Machine-learning estimates, not calculations

- P6222 TaGe2(10-11) on Pbcn Mo2C(010): estimated r2SCAN+rVV10 work of separation (WoS) 3.7 J/m^2
- NbSe₂(0001) [P6₃/mmc] with a BaMoO₃(100) [Pm3̄m] overlayer: estimated r2SCAN+rVV10 work of separation (WoS) 1.41 J/m^2
- FeCo(110) [Pm3̄m] with a Co₂Al₉(011) [P2₁/c] overlayer: estimated r2SCAN+rVV10 work of separation (WoS) 3.67 J/m^2
- TiW(110) [Fd3̄m] [bcc (110)] with a Pt₃Si(101̄) [C2/m] overlayer: estimated r2SCAN+rVV10 work of separation (WoS) 4.41 J/m^2
- Ba₄As₂O(101) [I4/mmm] with a CaCN₂(011̄2) [R3̄m] overlayer: estimated r2SCAN+rVV10 work of separation (WoS) 0.48 J/m^2
- Im-3m Cs(100) on Imma BaPbO3(121): estimated r2SCAN+rVV10 (remark: this method failed a lab check: work of separation) work of separation (WoS) 1.59 J/m^2
- AlN(101̄0) [P6₃mc] with a W(110) [Pm3̄n] overlayer: estimated r2SCAN+rVV10 (remark: this method failed a lab check: work of separation) work of separation (WoS) 2.78 J/m^2
- KTaO₃(110) [Pm3̄m] with a Bi₂Te₃(0001) [R3̄m] overlayer: estimated r2SCAN+rVV10 work of separation (WoS) 0.31 J/m^2
- I4/mcm Co2B(110) on Pm-3m LaCd(110): estimated r2SCAN+rVV10 work of separation (WoS) 3.55 J/m^2
- SrMg(100) [Pm3̄m] with a NbN(100) [Fm3̄m] overlayer: estimated r2SCAN+rVV10 work of separation (WoS) 1.58 J/m^2
- ZrO₂(210) [Pca2₁] with a CaPtF₆(011̄2) [R3̄] overlayer: estimated r2SCAN+rVV10 work of separation (WoS) 1.03 J/m^2
- R-3c Ni3C(10-14) on Fm-3m Ag(100): estimated r2SCAN+rVV10 work of separation (WoS) 2.68 J/m^2
- ZnTiO₃(0001) [R3̄] with a CaTi₂O₄(001) [Cmcm] overlayer: estimated r2SCAN+rVV10 (remark: this method failed a lab check: work of separation) work of separation (WoS) 1.96 J/m^2
- ZnGa₂Se₄(001) [I4̄] with a ZrTe(101̄0) [P6̄m2] overlayer: estimated r2SCAN+rVV10 (remark: this method failed a lab check: work of separation) work of separation (WoS) 0.66 J/m^2
- In₆WO₁₂(123̄1̄) [R3̄] with a MoTe₂(0001) [P6₃/mmc] overlayer: estimated r2SCAN+rVV10 work of separation (WoS) 0.42 J/m^2
- Ta₄AlC₃(0001) [P6₃/mmc] with a TiSb₂(101) [I4/mcm] overlayer: estimated r2SCAN+rVV10 work of separation (WoS) 3.28 J/m^2
- Al(100) [Fm3̄m] with a Co₂MnSn(100) [Fm3̄m] overlayer: estimated r2SCAN+rVV10 work of separation (WoS) 4.36 J/m^2
- AuSn₄(110) [Ccce] with a TiN(100) [Fm3̄m] overlayer: estimated r2SCAN+rVV10 work of separation (WoS) 0.91 J/m^2
- YB₂(101̄1) [P6/mmm] with a TiTc(100) [Pm3̄m] overlayer: estimated r2SCAN+rVV10 work of separation (WoS) 4.36 J/m^2
- Ir(001) bonded to Ti₅Si₃(101̄0): estimated r2SCAN+rVV10 (remark: this method has passed no lab check, and failed one on pairs that react) interfacial cleavage energy 5.72 J/m^2
- P-3m1 TiTe2(0001) on F-43m GaN(111)B: estimated r2SCAN+rVV10 (remark: this method failed a lab check: work of separation) work of separation (WoS) 0.58 J/m^2
- InS(010) [Pnnm] with an Ag₂SiO₃(011) [P2₁2₁2₁] overlayer: estimated r2SCAN+rVV10 work of separation (WoS) 1.27 J/m^2
- YAlO₃(110) [Pnma] with a V(110) [Im3̄m] overlayer: estimated r2SCAN+rVV10 (remark: this method failed a lab check: work of separation) work of separation (WoS) 2.12 J/m^2
- Fm-3m TiC(100) on Fddd TiGe2(001): estimated r2SCAN+rVV10 work of separation (WoS) 2.05 J/m^2
- As(0001) [R3̄m] with a TiO(001) [C2/m] overlayer: estimated r2SCAN+rVV10 work of separation (WoS) 1.63 J/m^2
- CuInS₂(101) [I4̄2d] with a PtCoO₂(0001) [R3̄m] overlayer: estimated r2SCAN+rVV10 (remark: this method failed a lab check: work of separation) work of separation (WoS) 2.94 J/m^2
- Nb₂GaC(0001) [P6₃/mmc] with a Pd₇Se₂(101̄) [P2₁/c] overlayer: estimated r2SCAN+rVV10 work of separation (WoS) 4.54 J/m^2
- P63/mmc Tc(0001) on P-62m Pd2Si(10-10): estimated r2SCAN+rVV10 work of separation (WoS) 3.9 J/m^2
- BaPd(010) [Cmcm] with a Nb₄O₅(100) [P4₂/nmc] overlayer: estimated r2SCAN+rVV10 work of separation (WoS) 1.73 J/m^2
- Bi₂Te₃(0001) [R3̄m] with a MoB(001) [I4₁/amd] overlayer: estimated r2SCAN+rVV10 (remark: this method failed a lab check: work of separation) work of separation (WoS) 0.87 J/m^2
- Bi₂Ru₂O₇(100) [Fd3̄m] with a CuSe₂(010) [Pnnm] overlayer: estimated r2SCAN+rVV10 work of separation (WoS) 0.74 J/m^2
- BaMg₂P₂(0001) [P3̄m1] with a TlBiTe₂(0001) [R3̄m] overlayer: estimated r2SCAN+rVV10 work of separation (WoS) 0.46 J/m^2